# Output of a DFT surrogate for real and hypothetical materials

[ML-PBEsol] Cu6Ba2As5 [I4/mmm]: shear modulus = 28.9 GPa